Machine-learning estimates, not calculations

Compound	Functional	Remark	Result
PbBr2(001)/WS2(0001) interface	ML-predicted r2SCAN+rVV10	-	ideal work of separation (W_sep) 0.2 J/m2
CuAu(101)/V-ended VB2(0001) (aluminium diboride type) interface	ML-predicted r2SCAN+rVV10	this method has passed no lab check, and failed one on pairs that react	separation work 4 J/m2
Ni3Si(111)/Zr2InN(0001) interface	ML-predicted r2SCAN+rVV10	-	ideal work of separation (W_sep) 4.8 J/m2
Ru7B3(0001)/SbI3(0001) interface	ML-predicted r2SCAN+rVV10	this method failed a lab check: work of separation	ideal work of separation (W_sep) 1.5 J/m2
Na3AgO2(011)/TeO2(101) interface	ML-predicted r2SCAN+rVV10	-	ideal work of separation (W_sep) 1.1 J/m2
VTc(110)/SrMoO4(001) interface	ML-predicted r2SCAN+rVV10	this method failed a lab check: work of separation	ideal work of separation (W_sep) 1.5 J/m2
P213 CoSi(110) on I-42m Cu2CdGeTe4(110)	ML-predicted r2SCAN+rVV10	this method failed a lab check: work of separation	ideal work of separation (W_sep) 1.4 J/m2
P2/c ScTaO4(010) on I41/a ZrGeO4(001)	ML-predicted r2SCAN+rVV10	-	ideal work of separation (W_sep) 2.3 J/m2
Nb3Si2(110)/Ti3O(10-10) interface	ML-predicted r2SCAN+rVV10	-	ideal work of separation (W_sep) 4 J/m2
NiAs(10-10)/BiTaO4(010) interface	ML-predicted r2SCAN+rVV10	this method failed a lab check: work of separation	ideal work of separation (W_sep) 0.4 J/m2
As2Te3(201)/MnS(100) interface	ML-predicted r2SCAN+rVV10	-	ideal work of separation (W_sep) 0.4 J/m2
LiPd(10-10)/BaMoO3(100) interface	ML-predicted r2SCAN+rVV10	-	ideal work of separation (W_sep) 2.1 J/m2
Cd(0001)/TaB2(10-11) interface	ML-predicted r2SCAN+rVV10	-	ideal work of separation (W_sep) 1.4 J/m2
Ce(001)/Li2O(110) (antifluorite type) interface	ML-predicted r2SCAN+rVV10	this method failed a lab check: a work of adhesion's change between two substrates	separation work 1.2 J/m2
P6/mmm YSi2(10-10) on P63/mmc TlInS2(0001)	ML-predicted r2SCAN+rVV10	this method failed a lab check: work of separation	ideal work of separation (W_sep) 0.4 J/m2
FeB(210)/SrMg(100) interface	ML-predicted r2SCAN+rVV10	-	ideal work of separation (W_sep) 2.3 J/m2
Cmcm ScGe(111) on Pm-3m ErMg(100)	ML-predicted r2SCAN+rVV10	-	ideal work of separation (W_sep) 2.2 J/m2
Cu2O(110)/Cs2GeF6(111) interface	ML-predicted r2SCAN+rVV10	-	ideal work of separation (W_sep) 0.5 J/m2
Al(111) on PbF2(111) (fluorite structure)	ML-predicted r2SCAN+rVV10	this method failed a lab check: a work of adhesion's change between two substrates	separation work 0.9 J/m2
P21212 Pd7Se4(010) on P6/mmm LaZn5(10-10)	ML-predicted r2SCAN+rVV10	-	ideal work of separation (W_sep) 3 J/m2
P6/mmm ZrB2(11-20) on Pna21 CdP2(100)	ML-predicted r2SCAN+rVV10	this method failed a lab check: work of separation	ideal work of separation (W_sep) 1.9 J/m2
Ti5Te4(100)/Co2AlSi2(0001) interface	ML-predicted r2SCAN+rVV10	-	ideal work of separation (W_sep) 0.8 J/m2
TiW(111) [bcc (111)]/Ir2P(111) interface	ML-predicted r2SCAN+rVV10	-	ideal work of separation (W_sep) 6.5 J/m2
YGe(010)/KCuO2(010) interface	ML-predicted r2SCAN+rVV10	this method failed a lab check: work of separation	ideal work of separation (W_sep) 2.5 J/m2
I4/mmm NbGa3(101) on Pn-3m Ag2O(100)	ML-predicted r2SCAN+rVV10	this method failed a lab check: work of separation	ideal work of separation (W_sep) 3.4 J/m2
β-W(100)/LiCl(100) interface	ML-predicted r2SCAN+rVV10	this method failed a lab check: work of separation	ideal work of separation (W_sep) 0.9 J/m2
Ti2AlN(10-10)/InGaO3(0001) interface	ML-predicted r2SCAN+rVV10	this method failed a lab check: work of separation	ideal work of separation (W_sep) 2.1 J/m2
ThSe(100)/Ni(111) interface	ML-predicted r2SCAN+rVV10	-	ideal work of separation (W_sep) 3 J/m2
AgInS2(101)/SrBi2O4(100) interface	ML-predicted r2SCAN+rVV10	-	ideal work of separation (W_sep) 0.4 J/m2
P4/mmm MnPd(110) on Fm-3m Pd(111)	ML-predicted r2SCAN+rVV10	-	ideal work of separation (W_sep) 3.9 J/m2
Fm-3m RbCl(100) on P42/ncm AuBr(001)	ML-predicted r2SCAN+rVV10	-	ideal work of separation (W_sep) 0.2 J/m2
Ga(010)/Ta-ended TaN(0001) (tungsten carbide structure) interface	ML-predicted r2SCAN+rVV10	this method has passed no lab check, and failed one on pairs that react	separation work 4 J/m2